Estimates, from a fitted model

For each compound: ML-estimated formation enthalpy [eV/atom]; ML-estimated Debye characteristic temperature [kelvins]
AuIr$_2$Li is -0.16 260
RbAuI4 is -0.63 98
Ba$_{1.812}$O$_{0.2618}$H$_{2.3562}$Cl is -1.52 230
Hf$_2$Eu$_2$O$_7$ is -3.71 440
Fe$_2$Tl$_2$ErI$_9$ is -0.77 110
C$_2$Sc is -0.29 540
Sr$_5$HP$_3$ is -1.11 280
K2CeTeCl3 is -2.23 200